Learned estimates of DFT results:

When the InP(100)–MgPd interface is calculated with ML-r²SCAN with HSE06 band edges (remark: this method failed a lab check), the ΦBn is 0.26 eV. When the InP(100)–TaNi2 interface is calculated with ML-r²SCAN with HSE06 band edges (remark: this method failed a lab check), the ΦBn is 0.40 eV.